According to ML-r2SCAN+rVV10, a FeAl3Si2(100)/GeSe(100) stack (remark: this method failed a lab check) has an ideal work of separation (W_sep) of 1.1 J/m2. At the ML-r2SCAN+rVV10 level, lanthanum tantalum oxide glass (La0.75Ta0.25O1.75) (remark: a learned potential made the glass) shows a density of 6.8 g cm⁻³. At the ML-DFT (r2SCAN) level, Be2Pd3Os (space group P4/mmm, #123) shows a B0 of 218 GPa. According to ML-DFT (r2SCAN), the (010) surface plane of Ta5Pt (space group P-1, #2) has a γ_surf of 2.7 J/m2. At the ML-DFT (r2SCAN) level, Ca4AsPS (space group I4mm, #107) (T/K = 300) shows a monoisotopic lattice thermal conductivity of 1.6 W/(m K). At the ML-r2SCAN+D4 level, the (0001) surface plane of Zn2NCl (space group P-3m1, #164) shows an ionisation energy of 6.4 eV. According to ML-r2SCAN+rVV10, PtSrBaSi (space group R3m, #160) has a predicted band gap of 0.0 eV. At the ML-DFT-PBEsol level, the (100) surface plane of GaHg2Ti4 (space group Fd-3m, #227) shows a work function of 4.1 eV. According to ML-HSE06, on the structure from r2SCAN+U, BaNiRuO6 (space group C2) has an optical dielectric constant of 6.7. At the ML model of a dielectric-dependent hybrid+SOC level, the LaAlO3/CaSnO3 heterojunction on LaGaO3(001) (remark: this method failed a lab check) shows a barrier height for holes going from the first layer to the second layer of 0.8 eV. At the ML-DFT (r2SCAN) level, the O_Si–Si_O double antisite in SiO2 (space group P1, #1) (charge: 0) shows an E_f (close antisite pair) of 11.5 eV. At the ML-r2SCAN+rVV10 with HSE06 band edges level, Fm-3m NaF(100) on P3121 BaZnO2(0001) shows a barrier height for holes going from the film to the substrate of -3.4 eV. At the ML-r2SCAN with HSE06 band edges level, MoB on SiGe(110) (remark: this method failed a lab check) shows a ΦBn of 0.6 eV. According to ML-DFT (r2SCAN), a neutral N vacancy defect (v_N) in Mg2GeN2 (space group P4_2/mbc, #135) (N-rich growth conditions) has a defect formation enthalpy ΔHf of 1.8 eV. According to ML-r2SCAN+rVV10, Zr-Al glass (35 at.% Al, balance Zr, ρ = 2.618 g/cm³) (remark: a learned potential made the glass) has an E_form of -0.1 eV per atom. According to ML-r2SCAN+rVV10, the CoSi2(110)/1L-SnSe junction has an ideal work of separation (unrelaxed) of 1.6 J/m2. According to ML-r2SCAN+rVV10, As-Se-Sb glass (40 at.% Se and 17 at.% Sb, balance As) (remark: a learned potential made the glass) has an E_form of 0.0 eV per atom. At the ML-DFT (r2SCAN) level, WBa3O6 (space group R-3, #148) shows a static dielectric constant ε0 of 17. At the ML-hybrid DFT (HSE06) level, S-site Cl (Cl_S) in NdKS2 (space group R-3m, #166) (remark: further charges may be stable; 4f levels left out) shows a transition level ε(+/0) measured from the VBM of 3.1 eV. At the ML-r2SCAN+U, with HSE06's ε∞ level, CuPr2O4 (space group I4/mmm, #139) shows a static dielectric constant ε0 of 17. According to ML-hybrid DFT (HSE06), the (10-12) surface plane of Cr8CoCd3S16 (space group P6_3mc, #186) (from the bulk band edges) has an ionisation energy of 6.3 eV. According to ML-r2SCAN+rVV10, P-4m2 Ga2AsP(001) [zincblende (100)] on F-43m CdS(110) (remark: this method failed a lab check) has an ideal work of separation (W_sep) of 0.9 J/m2. At the ML model of a dielectric-dependent hybrid+SOC level, the SrHfxTi1−xO3 (x = 0.75)/LaAlxY1−xO3 (x = 0.5) heterojunction on SrZr0.75Hf0.25O3(001) (remark: this method failed a lab check) shows a barrier height for electrons going from the first layer to the second layer of 2.0 eV. At the ML-DFT (r2SCAN) level, Ti4Ag3Te8 (space group P-3m1, #164) shows a formation energy per atom of -0.6 eV per atom.